Surrogate-model predictions for materials that may not exist (not first-principles results).

1. Cs8Sb2S (space group Immm), (105) surface, from the bulk band edges: ML-r2SCAN meta-GGA VBM depth below vacuum 1.81 eV